Al7B18 (R-3m) by ML-r2SCAN meta-GGA → modulus of elasticity in shear 117 GPa